Machine-learning estimates for materials that may not exist

compound  symmetry  system  functional  remark  result
tetragonal intermetallic Cd5Al4  I4/mmm  -  ML-r2SCAN meta-GGA  -  elastic shear modulus 17.9 GPa
crystalline ZrAlN2 on amorphous HfO2 with 2 O/nm² between them  -  -  ML-r2SCAN meta-GGA  a learned potential made the glass  unrelaxed work of adhesion 3.94 J/m²
K2CdCl4  I4/mmm  (211) surface, from the bulk band edges  ML-r2SCAN+rVV10  -  E_vac − E_VBM 6.76 eV
trigonal C2CaLi3N2PZr  P-3m1  -  ML-HSE06 hybrid DFT  -  predicted bandgap 0.14 eV
hexagonal carbon  P63/mmc  Nb as a dilute alloying solute  ML-r2SCAN+rVV10  -  enthalpy of dissolution of the solute from its elemental form 4.83 eV
single-layer PdSe2/Ir(110)  -  -  ML-r2SCAN+rVV10 with HSE06 band edges  this method failed a lab check  electron Schottky barrier 1.04 eV
Sr8Bi4O17  Cm  -  ML-r2SCAN meta-GGA  -  E_form -2.20 eV per atom
amorphous SiO2/HfO2 with an oxide layer of 75% Yb and 25% Nb  -  -  ML-r2SCAN meta-GGA  a learned potential made the glass; this method failed a lab check; the HfO2 is largely crystalline  Vth shift -0.135 V
monoclinic Cu6P4S9  P21  -  ML-r2SCAN+rVV10  -  incompressibility 75 GPa
tetragonal strontium iridium tantalum oxide Sr2IrTaO6  I4/m  -  ML-r2SCAN+U and HSE06  -  high-frequency dielectric constant 5.08
tetragonal intermetallic Cs3Mn2Co16W3  P-4m2  -  ML-r2SCAN+rVV10  -  predicted bandgap 0.00 eV
monoclinic aluminum rhenium oxide AlReO4  P2/c  Al_{i} defect  ML-r2SCAN with HSE06 band edges  further charges may be stable  charge-state transition level (0/+1) referenced to the VBM 1.33 eV